Estimates for ideal, clean interfaces

Q: What does estimated r²SCAN+rVV10 give for the P3_121 Te(10-10)/P2_12_12_1 BaSiO3(001) interface?
A: The separation work is 0.29 J/m².

Q: What does estimated r²SCAN+rVV10 give for the I4/mcm Nb5Ge3(101)/P6_3/mmc AlTi4N3(0001) interface?
A: The separation work is 4.6 J/m².

Q: What does estimated r²SCAN+rVV10 give for the interface between Cu3Au(111) and rock salt-type TiN(001) (remark: this method has passed no lab check, and failed one on pairs that react)?
A: The ideal work of separation (W_sep) is 1.78 J/m².

Task: estimate the estimated r²SCAN+rVV10 result for the Pnma IrSi(011)/R-3m NaInS2(10-11) interface (remark: this method failed a lab check: work of separation).
Answer: separation work 0.85 J/m²

Task: estimate the estimated r²SCAN+rVV10 result for the P-3m1 PtSe2(0001)/I4_1/a CaZnF4(112) interface (remark: this method failed a lab check: work of separation).
Answer: separation work 0.36 J/m²

Task: estimate the estimated r²SCAN+rVV10 result for I4/mmm ZrH2(101) on Cmce Ga(001).
Answer: separation work 1.81 J/m²

Q: What does estimated r²SCAN+rVV10 give for the P6_3/mmc La(0001)/P-3m1 Nd2O3(0001) interface (remark: this method failed a lab check: work of separation)?
A: The separation work is 1.52 J/m².

Q: What does estimated r²SCAN+rVV10 give for the Pbcn W2C(010)/Pm-3m NdCd(111) interface?
A: The separation work is 3.71 J/m².

Task: estimate the estimated r²SCAN+rVV10 result for the Fm-3m ThSe(100)/Pmmm KAuO2(011) interface (remark: this method failed a lab check: work of separation).
Answer: separation work 2.9 J/m²

Q: What does estimated r²SCAN+rVV10 give for the Im-3m Nb(100)/Fm-3m Rb2SnCl6(100) interface (remark: this method failed a lab check: work of separation)?
A: The separation work is 0.56 J/m².

Q: What does estimated r²SCAN+rVV10 give for the Cmcm ZrGe2(001)/P6_3/mcm Hf5Ge3(10-10) interface?
A: The separation work is 3.32 J/m².

Q: What does estimated r²SCAN+rVV10 give for the P-3m1 CaO2H2(0001)/Fd-3m C(110) interface?
A: The separation work is 0.48 J/m².

Q: What does estimated r²SCAN+rVV10 give for the Immm Nb3B4(001)/R-3m KNdS2(0001) interface (remark: this method failed a lab check: work of separation)?
A: The separation work is 0.44 J/m².

Q: What does estimated r²SCAN+rVV10 give for the Cmcm CaAg(010)/Im-3m Fe(110) interface?
A: The separation work is 2.26 J/m².

Q: What does estimated r²SCAN+rVV10 give for the P4_2/mnm TiO2(100)/R-3m RbNdSe2(10-14) interface?
A: The separation work is 0.69 J/m².

Q: What does estimated r²SCAN+rVV10 give for I4/mmm TaNi2(001) on Fm-3m Ir(111)?
A: The separation work is 4.83 J/m².

Task: estimate the estimated r²SCAN+rVV10 result for the P6_3/mmc Pt2Si3(0001)/P6_3/mmc AlTi4N3(0001) interface.
Answer: separation work 4.5 J/m²

Task: estimate the estimated r²SCAN+rVV10 result for the R-3m RbYS2(10-14)/Fm-3m SrF2(110) interface.
Answer: separation work 0.8 J/m²

Q: What does estimated r²SCAN+rVV10 give for the C2/m Ni3Sn4(100)/Cmcm Y3Ge4(001) interface?
A: The separation work is 2.64 J/m².

Q: What does estimated r²SCAN+rVV10 give for the P4_12_12 TeO2(110)/R-3m RbTmS2(0001) interface?
A: The separation work is 0.86 J/m².

Q: What does estimated r²SCAN+rVV10 give for P6/mmm LaCu2(10-11) on I-4 ZnAl2Se4(100) (remark: this method failed a lab check: work of separation)?
A: The separation work is 1.01 J/m².

Task: estimate the estimated r²SCAN+rVV10 result for R32 Ni3S2(01-12) on Pnma SrRuO3(100).
Answer: separation work 2.45 J/m²

Task: estimate the estimated r²SCAN+rVV10 result for the Fm-3m Pt(111)/Pm-3m HfIr3(110) interface.
Answer: separation work 4.76 J/m²

Task: estimate the estimated r²SCAN+rVV10 result for the Fd-3m YPt2(111)/Pm-3m HfRu(111) interface.
Answer: separation work 3.82 J/m²

Q: What does estimated r²SCAN+rVV10 give for the Fm-3m Pd(100)/P2_1/m MoTe2(001) interface?
A: The separation work is 1.8 J/m².

Q: What does estimated r²SCAN+rVV10 give for the P-3m1 ZrS2(0001)/I4_1/amd CaCrO4(100) interface?
A: The separation work is 0.3 J/m².

Q: What does estimated r²SCAN+rVV10 give for the P4_2/mnm TiO2(101)/R-3m AgScO2(0001) interface?
A: The separation work is 0.74 J/m².

Q: What does estimated r²SCAN+rVV10 give for Pm-3m PbTiO3(110) on P-3m1 La2O3(01-11)?
A: The separation work is 1.3 J/m².

Task: estimate the estimated r²SCAN+rVV10 result for Fm-3m LaTe(100) on Pm-3m YbIn(100).
Answer: separation work 1.24 J/m²

Task: estimate the estimated r²SCAN+rVV10 result for Cmce Ga(001) on Pm-3m ScRh3(110).
Answer: separation work 4.12 J/m²

Task: estimate the estimated r²SCAN+rVV10 result for the R-3 Pd20Te7(01-12)/C2/m AlNbO4(001) interface (remark: this method failed a lab check: work of separation).
Answer: separation work 0.59 J/m²

Q: What does estimated r²SCAN+rVV10 give for the P6_3/mmc Ho(10-10)/I4/mmm TiGa3(112) interface?
A: The separation work is 2.75 J/m².